Approximate values: calculated results with some random noise added.

System: S on N's site next to Sc on Al's site in wurtzite AlN (P63mc); functional: approximate PBE0; (+/0) charge transition level above the VBM: about 5.10 eV.
Note that the approximate r2SCAN (0/-) charge transition level above the VBM for the $\mathrm{W_{Hf}}$–$\mathrm{V_{O}}$ complex in baddeleyite-type HfO$_{2}$ is about 3.51 eV.
The table lists the approximate HSE06 (-/2-) charge transition level above the VBM for the $\mathrm{Cl_{S}}$–$\mathrm{V_{W}}$ complex in 2H-WS$_{2}$ (P6$_{3}$/mmc) as 1.13 eV.
In this work, the (-/2-) charge transition level above the VBM for the $\mathrm{F_{O}}$–$\mathrm{Si_{Hf}}$ complex in polar orthorhombic HfO$_{2}$ (Pca2$_{1}$) (remark: some electrons of F_O–Si_Hf(-2) may be the host's own) at the approximate HSE06 level is 5.3 eV.
Result for the $\mathrm{Ge_{Al}}$–$\mathrm{Hf_{Al}}$ complex in sapphire (Al$_{2}$O$_{3}$), approximate HSE06 level, (2+/0) charge transition level above the VBM: 4.73 eV.
Here the (+/0) charge transition level above the VBM for C on Si's site next to interstitial C in 4H-SiC (P63mc) is given by approximate HSE06 as 2.4 eV.
Evaluating the (2+/0) charge transition level above the VBM for the $\mathrm{C_{O}}$–$\mathrm{F_{i}}$ complex in bixbyite In$_{2}$O$_{3}$ (remark: C_O–F_i(+2) can rearrange into a lower defect; at or just beyond a band edge in HSE06) with approximate HSE06 gives about 3.30 eV.
If approximate r2SCAN is used for Hf on Al's site next to interstitial O in α-Al2O3 (R-3c) (remark: the host may rearrange around Hf_Al–O_i(-2); the host may rearrange around Hf_Al–O_i(-3); at or just beyond a band edge in HSE06), the resulting (2-/3-) charge transition level above the VBM is 7.8 eV.
Here the (+/-) charge transition level above the VBM for the $\mathrm{Mg_{Hf}}$–$\mathrm{Li_{i}}$ complex in monoclinic HfO$_{2}$ (remark: the host may rearrange around Mg_Hf–Li_i(+1)) is given by approximate r2SCAN as 0.41 eV.
Evaluating the (2+/+) charge transition level above the VBM for the $\mathrm{V_{Si}}$ defect in zinc-blende SiGe (F$\bar{4}$3m, ordered alloy) (remark: at or just beyond a band edge in HSE06) with approximate r2SCAN gives -0.30 eV.
The approximate PBE0 value of the (+/0) charge transition level above the VBM for the $\mathrm{V_{Al}}$ defect in rhombohedral LaAlO$_{3}$ (R$\bar{3}$c) (remark: the host may rearrange around v_Al(+1)) is about 1.2 eV.
When C on O's site next to Zr on Si's site in alpha-quartz SiO2 (P3221) (remark: C_O–Zr_Si(+3) has rearranged away from the named sites; C_O–Zr_Si(+3) may not be converged; C_O–Zr_Si(+2) may not be converged) is treated with approximate r2SCAN, the (3+/2+) charge transition level above the VBM is about 0.2 eV.
With approximate HSE06, the (-/2-) charge transition level above the VBM for the $\mathrm{C_{O}}$–$\mathrm{S_{O}}$ complex in low quartz (SiO$_{2}$) (remark: C_O–S_O(-1) has rearranged away from the named sites; C_O–S_O(-2) has rearranged away from the named sites) is about 5.71 eV.
In the case of the $\mathrm{Sb_{Ge}}$–$\mathrm{V_{Ge}}$ complex in rutile GeO$_{2}$ (P4$_{2}$/mnm), the (2-/3-) charge transition level above the VBM from approximate r2SCAN is 1.47 eV.
For reference, the approximate HSE06 (+/-) charge transition level above the VBM for the $\mathrm{Al_{Sc}}$–$\mathrm{H_{i}}$ complex in C-type Sc$_{2}$O$_{3}$ (remark: Al_Sc–H_i(-1) is lower with its parts further apart) is about 3.7 eV.
Modelling the $\mathrm{Si_{Hf}}$ defect in zircon-type HfSiO$_{4}$ with approximate PBE0, one finds that the (-/2-) charge transition level above the VBM is about 5.0 eV.
Within approximate r2SCAN, the (2-/3-) charge transition level above the VBM for the $\mathrm{Ga_{Ge}}$–$\mathrm{V_{Ge}}$ complex in alpha-Ge comes to about 0.77 eV.
